Estimated by a model fitted to DFT

cuprite Cu$_2$O(111) deposited on wurtzite-stannite Cu$_2$CdSiS$_4$(110) was studied in surrogate r2SCAN+rVV10, where its work of separation equals 0.94 J m-2. Within surrogate r2SCAN+rVV10, cubic ZnS(111)A deposited on trigonal Ag$_2$BaS$_2$(0001) is found to have a work of separation of 0.65 J m-2. cubic RbH(100) deposited on InSe(0001) [P6$_3$/mmc] was studied in surrogate r2SCAN+rVV10, where its work of separation equals 0.24 J m-2. Within surrogate r2SCAN+rVV10, tetragonal Zr$_2$Si(101) deposited on B2 PrHg(100) is found to have a work of separation of 2.56 J m-2. face-centered cubic Pd(111) deposited on cubic Laves phase MgCu$_2$(100) was studied in surrogate r2SCAN+rVV10, where its work of separation equals 3.45 J m-2. Within surrogate r2SCAN+rVV10, P4/nmm ZrS(001) on Fm-3m LaBi(100) is found to have a work of separation of 0.54 J m-2. Within surrogate r2SCAN+rVV10, rutile-type IrO$_2$(100) deposited on cubic KMgF$_3$(110) (remark: this method failed a lab check: work of separation) is found to have a work of separation of 1.78 J m-2. L12 TmIn$_3$(110) deposited on cubic NbC(100) was studied in surrogate r2SCAN+rVV10, where its work of separation equals 1.71 J m-2.